These calculated values have been blurred a little, so none is exact.

Property: electron barrier; system: Zr₅Si₃(0001) on InSe(0001) [P6̄m2] (remark: this method failed a lab check: a barrier's change between two metals on one substrate); approximate r2SCAN+rVV10 with HSE06 band edges value: 0.82 eV.
Within the approximate DFT (r2SCAN) approximation, the transition level above valence band (-2/-3) for an O-site vacancy in zircon-type HfSiO₄ (remark: some electrons of v_O(-3) may be the host's own) takes the value 6.45 eV.
Density functional theory with approximate PBE0 puts the transition level above valence band (+2/+1) for a defect pair of a Zn dopant on an Al site and a N-site vacancy in w-AlN at about 2.10 eV.
System: a defect pair of a Nb dopant on a Hf site and a Sn dopant on a Hf site in baddeleyite-type HfO₂; functional: approximate PBE0; transition level above valence band (+1/0): about 3.8 eV.
The conduction band offset (Al0.5Ga0.5As less GaAs) obtained with approximate hybrid DFT (HSE06) for the Al₀.₅Ga₀.₅As/GaAs(001) heterojunction is about 0.3 eV.
The approximate hybrid DFT (HSE06) number for the metastable transition level below conduction band (0/-1) of a defect pair of Si on the Hf site and Si on the Hf site in HfSiO₄ (No. 141) is about 3.35 eV.
Checked the approximate DFT (r2SCAN) activation energy of diffusion for vacancy-mediated vanadium diffusion on the Ir sublattice in fcc Ir and got about 3.95 eV.
The approximate DFT (r2SCAN) number for the metastable transition level above valence band (0/-1) of a defect pair of the H interstitial and the H interstitial in θ-Al₂O₃ is about 5.58 eV.
Approximate DFT (r2SCAN) | magnesium substituted for aluminum or gallium at the interface between Al₀.₂₅Ga₀.₇₅N and the GaN(0001) substrate (2.85·10¹⁴ at./cm²) | segregation energy (from the interior of GaN) | -0.01 eV
What does approximate r2SCAN with HSE06 band edges give for the electron barrier of VPt₂ in contact with Ge(100) (remark: this method failed its lab check)? about 0.5 eV.
Next is a defect pair of an Al dopant on a Si site and a N dopant on an O site in ZrSiO₄ (No. 141) (remark: the host may rearrange around N_O(+4)), where approximate PBE0 puts the binding energy (positive if they attract) (Al_Si(-1) + N_O(+4) → Al_Si–N_O(+3)) at 3.66 eV.
